Estimates for ideal, clean interfaces

P63/mmc Sc2O2S(0001) on P-6m2 InSe(0001)
functional: estimated r2SCAN+rVV10
work of separation: 0.23 J/m²

zirconium (10-10) (P6_3/mmc)/Nb3Se4 (10-10) (P6_3/m) interface
functional: estimated r2SCAN+rVV10
work of separation: 2.17 J/m²

magnesium germanium arsenide (110) (I-42d)/germanium (111) (Fd-3m) interface
functional: estimated r2SCAN+rVV10
work of separation: 1.33 J/m²

niobium gallium carbide (0001) (P6_3/mmc)/potassium hydride (100) (Fm-3m) interface
functional: estimated r2SCAN+rVV10
remark: this method failed a lab check: work of separation
work of separation: 0.83 J/m²

lithium cyanamide (101) (I4/mmm)/thorium disulfide (011) (Pnma) interface
functional: estimated r2SCAN+rVV10
work of separation: 0.75 J/m²

I4/mmm In(101) on F-43m ZnTe(111)A
functional: estimated r2SCAN+rVV10
remark: this method failed a lab check: work of separation
work of separation: 0.51 J/m²

TmIn3 (100) (Pm-3m)/Ti3AlN (100) (Pm-3m) interface
functional: estimated r2SCAN+rVV10
work of separation: 2.5 J/m²

P63/mcm Nb5N6(0001) on Fm-3m Pt(111)
functional: estimated r2SCAN+rVV10
work of separation: 3.65 J/m²

lithium (110)/lanthanum scandate (001) interface
functional: estimated r2SCAN+rVV10
remark: this method failed a lab check: a work of adhesion's change between two substrates
work of separation: 1.14 J/m²

Pm (0001) (P6_3/mmc)/strontium metaantimonate (11-20) (P-31m) interface
functional: estimated r2SCAN+rVV10
remark: this method failed a lab check: work of separation
work of separation: 3.92 J/m²

palladium (111) (Fm-3m)/scandium oxide (100) (Ia-3) interface
functional: estimated r2SCAN+rVV10
remark: this method failed a lab check: work of separation
work of separation: 1.4 J/m²

YNi2 (110) (Fd-3m)/Ta6S (001) (C2/c) interface
functional: estimated r2SCAN+rVV10
work of separation: 4.33 J/m²

calcium bromide (010) (Pnnm)/titanium dioxide (110) (P4_2/mnm) interface
functional: estimated r2SCAN+rVV10
work of separation: 0.83 J/m²

molybdenum disilicide (110) (I4/mmm)/Sr3Ti2O7 (001) (I4/mmm) interface
functional: estimated r2SCAN+rVV10
remark: this method failed a lab check: work of separation
work of separation: 1.07 J/m²

lead (001)/dititanium nitride (110) interface
functional: estimated r2SCAN+rVV10
remark: this method has passed no lab check, and failed one on pairs that react
work of separation: 2.15 J/m²

P6/mmm LaZn5(10-10) on Cmcm NiB(010)
functional: estimated r2SCAN+rVV10
work of separation: 2.85 J/m²

potassium (110)/ditungsten carbide (101) interface
functional: estimated r2SCAN+rVV10
remark: this method has passed no lab check, and failed one on pairs that react
work of separation: 1.04 J/m²

ScPt3 (100) (Pm-3m)/zirconium diboride (11-20) (P6/mmm) interface
functional: estimated r2SCAN+rVV10
work of separation: 4.4 J/m²

Nb3Al2C (110) (P4_132)/boron (11-20) (R-3m) interface
functional: estimated r2SCAN+rVV10
remark: this method failed a lab check: work of separation
work of separation: 3.86 J/m²

P42/mnm Ti2N(111) on P21/m TiS3(10-1)
functional: estimated r2SCAN+rVV10
remark: this method failed a lab check: work of separation
work of separation: 4.15 J/m²

titanium disilicide (010) (Cmcm)/zirconium dodecaboride (100) (Fm-3m) interface
functional: estimated r2SCAN+rVV10
work of separation: 3.86 J/m²

titanium dioxide (112) (I4_1/amd)/sodium chloride (100) (Fm-3m) interface
functional: estimated r2SCAN+rVV10
work of separation: 0.53 J/m²

lanthanum monotelluride (100) (Fm-3m)/gold (111) (Fm-3m) interface
functional: estimated r2SCAN+rVV10
work of separation: 1.82 J/m²

P4/nmm LiOH(001) on R-3 BiI3(01-12)
functional: estimated r2SCAN+rVV10
work of separation: 0.19 J/m²

Pt2B (0001) (P6_3/mmc)/barium hexafluorotitanate (10-10) (R-3m) interface
functional: estimated r2SCAN+rVV10
remark: this method failed a lab check: work of separation
work of separation: 0.41 J/m²

niobium ditelluride (20-1) (C2/m)/molybdenum disulfide (0001) (P6_3/mmc) interface
functional: estimated r2SCAN+rVV10
remark: this method failed a lab check: work of separation
work of separation: 0.29 J/m²

Cr(110) on ZnF2(100) (rutile structure)
functional: estimated r2SCAN+rVV10
remark: this method has passed no lab check, and failed one on pairs that react
work of separation: 2.07 J/m²

ruthenium (10-11) (P6_3/mmc)/barium metasilicate (001) (P2_12_12_1) interface
functional: estimated r2SCAN+rVV10
remark: this method failed a lab check: work of separation
work of separation: 0.92 J/m²

Ti2AlC (0001) (P6_3/mmc)/YCu5 (10-10) (P6/mmm) interface
functional: estimated r2SCAN+rVV10
work of separation: 3.56 J/m²

pentatitanium trisilicide (10-10) (P6_3/mcm)/zinc (10-10) (P6_3/mmc) interface
functional: estimated r2SCAN+rVV10
work of separation: 3.3 J/m²

ditantalum silicide (112) (I4/mcm)/tantalum monoboride (001) (Cmcm) interface
functional: estimated r2SCAN+rVV10
work of separation: 5.04 J/m²

rhodium (111)/barium oxide (001) interface
functional: estimated r2SCAN+rVV10
remark: this method failed a lab check: a work of adhesion's change between two substrates
work of separation: 1.13 J/m²